Cu3W2O8(OH)2 in P-1 by ML-r2SCAN → G 30 GPa
ErGaNiTeO₈ in C2 by ML-r2SCAN+U+rVV10 → G 80 GPa
ZnSn3Pd5Se4O in Cmm2 by ML-r2SCAN → G 25 GPa
Ta₃CrCo₈RhSe₁₄ in Fm3̄m by ML-PBEsol → G 48 GPa
Mg₃RuRe₂ in Cmmm by ML-r2SCAN → G 61 GPa
Hf₁₃Al₄Au₇S₃₄ in Ibam by ML-r2SCAN+rVV10 → G 30 GPa
Ta₁₆Zn₂Ag₁₃N₁₃ in R3̄m by ML-PBEsol → G 79 GPa
Sn₈BSb₃Pt₁₅ in C2/m by ML-r2SCAN → G 43 GPa
Ba₃Te₂(AsTe₄) in Cm by ML-r2SCAN → G 10 GPa
Ti₃Si₅Ge₂Pd₂ in P2₁/m by ML-r2SCAN → G 82 GPa
Zr₃Ti₂₁Mn₈C₃₂ in Pc by ML-r2SCAN → G 180 GPa
dihafnium silicide in P6₃/mmc by ML-r2SCAN → G 80 GPa
Y₂Pd₃In₅ in Cmc2₁ by ML-r2SCAN → G 29 GPa
Mo7Mn in I4/mmm by ML-r2SCAN → G 109 GPa
Sr₃NiRh₂O₉ in P3̄m1 by ML-r2SCAN+U → G 79 GPa
ZnAl in P6₃/mmc by ML-r2SCAN+rVV10 → G 35 GPa
La₈Na in P4/mmm by ML-PBEsol → G 13 GPa
IrAuTl in P6₃/mmc by ML-r2SCAN → G 26 GPa
Ba₄In₄Co₂Cu₂Sn₄P in P4/nmm by ML-r2SCAN → G 26 GPa
Sr₃Ca₁₆Lu₈Pt₁₂ in C2/m by ML-r2SCAN → G 17 GPa
MnCoPt in Imma by ML-r2SCAN → G 83 GPa
Er₅GaSi₂ in I4/mcm by ML-r2SCAN → G 45 GPa
HfK₂As₂ in P3̄m1 by ML-r2SCAN → G 13 GPa
LiAlGeTe₄ in I4̄ by ML-r2SCAN+rVV10 → G 14 GPa
pyrochlore erbium ruthenate by ML-r2SCAN → G 100 GPa
Ti₂CoY₃ in P6₃/mmc by ML-r2SCAN → G 29 GPa
CaNi₂Sc₂O₆ in Cmcm by ML-r2SCAN → G 86 GPa
NaSmP₂S₆ in Cmm2 by ML-r2SCAN → G 13 GPa
Ta₃Mn₂Nb₃Fe₃Rh₃ in R3m by ML-r2SCAN → G 83 GPa
Au6PtZn in Fm-3m by ML-r2SCAN → G 24 GPa
Sr₆YHf₃Ti₃ in I4̄3m by ML-r2SCAN → G 16 GPa
KC4O4N3H2 in P-1 by ML-r2SCAN → G 9 GPa